Estimates from a network trained on simulations for materials that may not exist (not calculations)

We ran ML-r2SCAN with HSE06 band edges on Ga2AsSb(110) covered by ScZn (remark: this method failed a lab check) and found that its ΦBn is 0.0 eV.